Estimated by a model fitted to DFT

compound; functional; remark; result
Cmcm Pd3S(001) on Fd-3m La2Zr2O7(110); ML-r2SCAN+rVV10; this method failed a lab check: work of separation; ideal work of separation (W_sep) 0.9 J/m²
rhombohedral NiS (10-11) with a cubic Fe₃Si (100) overlayer; ML-r2SCAN+rVV10; -; ideal work of separation (W_sep) 3.4 J/m²
film of Ag (001) on AlPO₄ (10−12) (berlinite type); ML-r2SCAN+rVV10; this method failed a lab check: a work of adhesion's change between two substrates; separation work 0.4 J/m²
tetragonal InGaAs₂ (001) [zincblende (100)] with a cubic GaAs (100) overlayer; ML-r2SCAN+rVV10; -; ideal work of separation (W_sep) 1.9 J/m²
cubic LaRu₂ (111) with a hexagonal Os (0001) overlayer; ML-r2SCAN+rVV10; -; ideal work of separation (W_sep) 3.5 J/m²
orthorhombic SnWO₄ (010) with a hexagonal Na₃P (10-10) overlayer; ML-r2SCAN+rVV10; -; ideal work of separation (W_sep) 1.1 J/m²
tetragonal AgLaOS (102) with a tetragonal Sr₂Nb₅O₉ (001) overlayer; ML-r2SCAN+rVV10; this method failed a lab check: work of separation; ideal work of separation (W_sep) 1.3 J/m²
rhombohedral GeSb₂Te₄ (0001) with a hexagonal NbN (10-11) overlayer; ML-r2SCAN+rVV10; this method failed a lab check: work of separation; ideal work of separation (W_sep) 1.8 J/m²
trigonal PtSe₂ (0001) with a trigonal Ta₂C (10-10) overlayer; ML-r2SCAN+rVV10; -; ideal work of separation (W_sep) 2.8 J/m²
P-6m2 NbN(10-12) on Pnma Ni2Ge(001); ML-r2SCAN+rVV10; -; ideal work of separation (W_sep) 4.2 J/m²
trigonal Ta₂C (10-10) with a tetragonal Zr₅Te₄ (110) overlayer; ML-r2SCAN+rVV10; -; ideal work of separation (W_sep) 2.4 J/m²
tetragonal Hf₃Te₂ (001) with a tetragonal ZrH₂ (101) overlayer; ML-r2SCAN+rVV10; -; ideal work of separation (W_sep) 0.6 J/m²